{"formula": "La2Mg2Te5", "sg": "Pnma", "case": "F on Te's site", "xc": "ML-DD-RSH-CAM", "remark": "further charges may be stable", "transition level above valence band (+1/0) [eV]": 1.25}
{"formula": "monoclinic Tb₃ONSe₂", "sg": "C2/m", "case": "point defect Zr_Tb", "xc": "ML-r2SCAN with HSE06 band edges", "remark": "further charges may be stable; 4f levels left out", "transition level above valence band (+1/0) [eV]": 2.74}
{"formula": "ZnAl2SnAs4", "sg": "I-42m", "case": "V on Zn's site", "xc": "ML-hybrid DFT (HSE06)", "remark": "further charges may be stable", "transition level above valence band (+1/0) [eV]": 0.74}
{"formula": "zinkosite (ZnSO₄)", "case": "point defect Oᵢ", "xc": "ML-hybrid DFT (HSE06)", "remark": "further charges may be stable", "transition level above valence band (+1/0) [eV]": 1.24}
{"formula": "orthorhombic Mg₂ZnSe₂S", "sg": "Cmc2₁", "case": "point defect Eu_Zn", "xc": "ML-DD-RSH-CAM", "remark": "further charges may be stable", "transition level above valence band (+1/0) [eV]": 1.36}
{"formula": "trigonal CaBr₂·6H₂O", "sg": "P321", "case": "point defect V_Ca", "xc": "ML-r2SCAN with HSE06 band edges", "remark": "further charges may be stable", "transition level above valence band (+1/0) [eV]": 1.01}
{"formula": "tetragonal SrCaW₂O₈", "sg": "I4₁/a", "case": "point defect V_O", "xc": "ML-hybrid DFT (HSE06)", "remark": "further charges may be stable", "transition level above valence band (+1/0) [eV]": 3.59}
{"formula": "Sr2VN3", "sg": "C2/c", "case": "Mo on V's site", "xc": "ML-r2SCAN with HSE06 band edges", "remark": "further charges may be stable", "transition level above valence band (+1/0) [eV]": 2.31}
{"formula": "monoclinic La₂SiO₅", "case": "vanadium-on-La substitution", "xc": "ML-r2SCAN with HSE06 band edges", "remark": "further charges may be stable", "transition level above valence band (+1/0) [eV]": 2.65}
{"formula": "cubic Mg₂NF", "sg": "Fd-3m", "case": "point defect C_N", "xc": "ML-DD-RSH-CAM", "remark": "further charges may be stable", "transition level above valence band (+1/0) [eV]": 1.83}
{"formula": "hexagonal Sr₄Nb₂O₉", "sg": "P6₃/m", "case": "point defect W_Nb", "xc": "ML-r2SCAN with HSE06 band edges", "remark": "further charges may be stable", "transition level above valence band (+1/0) [eV]": 3.98}
{"formula": "Cd2ZnS3", "sg": "Cc", "case": "Nd on Zn's site", "xc": "ML-r2SCAN with HSE06 band edges", "remark": "further charges may be stable; 4f levels left out", "transition level above valence band (+1/0) [eV]": 2.39}
{"formula": "monoclinic Ba₂Y₂O₅", "sg": "C2/m", "case": "point defect La_Ba", "xc": "ML-r2SCAN with HSE06 band edges", "remark": "further charges may be stable", "transition level above valence band (+1/0) [eV]": 4.31}
{"formula": "triclinic BaSi₇P₁₀", "sg": "P1", "case": "point defect La_Ba", "xc": "ML-r2SCAN with HSE06 band edges", "remark": "further charges may be stable", "transition level above valence band (+1/0) [eV]": 1.30}
{"formula": "rhombohedral CaCN₂", "sg": "R-3m", "case": "point defect V_N", "xc": "ML-hybrid DFT (HSE06)", "remark": "further charges may be stable", "transition level above valence band (+1/0) [eV]": 3.93}
{"formula": "RbBeAsO4", "sg": "P3", "case": "Be on Rb's site", "xc": "ML-r2SCAN with HSE06 band edges", "remark": "further charges may be stable", "transition level above valence band (+1/0) [eV]": 3.88}